# Output of a DFT surrogate for known or invented materials (not first-principles results)

crystal  space group  case  method  remark  result
fcc Au(100)/orthorhombic GeS(100) contact  -  -  ML-r2SCAN+rVV10 with HSE06 band edges  this method failed a lab check  Schottky barrier height for electrons 0.9 eV
CaMn2S2Se2Si  No. 5  Li-for-Ca substitution  ML-r2SCAN with HSE06 band edges  further charges may be stable  ε(-1/0) − E_v 0.4 eV
Bi2O6S  No. 15  N-for-O substitution  ML-r2SCAN with HSE06 band edges  further charges may be stable  ε(0/+1) − E_v 0.4 eV
a-Er0.7Ti0.3O1.65/1L-WS2 heterojunction  -  -  ML-r2SCAN with hybrid band edges  a learned potential made the glass; this method failed a lab check; 4f levels left out  ΔE_c (Er0.7Ti0.3O1.65 relative to WS2) 2.3 eV